Properties predicted by machine learning for materials that may not exist

1. Fr2AgBiBr6 (Fm-3m): ML-r2SCAN+rVV10 Young's modulus 29.2 GPa